Machine-learning estimates for known or invented materials (not first-principles results)

[ML-r²SCAN] nickel sulfide (Ni₂S) (Cmcm), (010) surface: H adsorption energy (r2SCAN) = -0.02 eV
[ML-RPBE] intermetallic Ru₆ZnGa₅ (Cmmm), (201) surface: E_ads(H) from RPBE = -0.46 eV
[an ML model of the study of adsorption in HSE06+D4 (starting from r2SCAN's structures)] scandium indium carbide (Sc₃InC₄) (Immm), (112) surface: S adsorption energy (HSE06+D4) = -2.70 eV
[an ML model of the study of adsorption in HSE06 (starting from r2SCAN's structures)] La5Au2Bi3Sb2 (I4/mmm), (001) surface: adsorption energy E_ads of F at the HSE06 level = -0.96 eV
[ML-RPBE] aluminum niobium telluride (Al₄NbTe₃) (I4/mmm), (100) surface: E_ads(Cl) from RPBE = -1.09 eV
[ML-RPBE] Sc₉Zr₃AsP₃ (Cmcm), (130) surface: OH adsorption energy using the revised PBE functional of Hammer, Hansen and Nørskov = -2.66 eV
[an ML model of the study of adsorption in HSE06+D4 (starting from r2SCAN's structures)] LaCaON (R3m), (10-17) surface: CO adsorption energy (HSE06+D4) = -1.53 eV
[an ML model of the study of adsorption in HSE06 (starting from r2SCAN+rVV10's structures)] C₁₄H₁₃NO₆ (P-1), (1-10) surface: adsorption energy E_ads of H at the HSE06 level = 0.10 eV